Q: What does ML-DFT-r2SCAN give for the (001) surface of Ca3Mn3N5 (space group P-1)?
A: The γ_surf is 1.06 J m-2.

Q: What does ML-DFT-r2SCAN give for the Pr2Pd3Al(20-25) surface (space group R-3m, No. 166)?
A: The γ_surf is 1.19 J m-2.